Migration of the selenium interstitial in orthorhombic CoNb8Se8 [Pnma, #62] (path: the easiest) was studied in ML-r2SCAN on a learned potential's paths, where its migration energy barrier equals 0.65 eV.
Within ML-r2SCAN on a learned potential's paths, oxygen diffusion via vacancies in rhombohedral Sr2Pd7O16 [R-3, #148] (ion charge: -2, path: the easiest) is found to have a migration energy barrier of 1.53 eV.
Migration of the oxygen interstitial in orthorhombic RaLa2O4 [Pnma, #62] (ion charge: -2, path: the easiest) was studied in ML-HSE06 on a learned potential's paths, where its migration energy barrier equals 0.81 eV.
Within ML-r2SCAN+rVV10 on a learned potential's paths, migration of the silicon interstitial in monoclinic RuNiSi6 [C2/m, #12] (path: the easiest) is found to have a migration energy barrier of 0.69 eV.
Within ML-HSE06 on a learned potential's paths, migration of the lanthanum interstitial in cubic La2Mn2O7 [Fd-3m, #227] (ion charge: 3, path: the easiest) is found to have a migration energy barrier of 2.53 eV.
Migration of the thallium interstitial in hexagonal Tl2Zn10Br11Cl11 [P-6, #174] (ion charge: 1, path: the easiest) was studied in ML-HSE06 on a learned potential's paths, where its migration energy barrier equals 0.52 eV.
Migration of the copper interstitial in orthorhombic Cu14ZnSi [Amm2, #38] (path: the easiest) was studied in ML-r2SCAN on a learned potential's paths, where its migration energy barrier equals 0.08 eV.
Within ML-r2SCAN+U on a learned potential's paths, selenium diffusion via vacancies in tetragonal Y4Mn3Ge3Se11O4 [P4mm, #99] (ion charge: -2, path: the easiest) is found to have a migration energy barrier of 0.65 eV.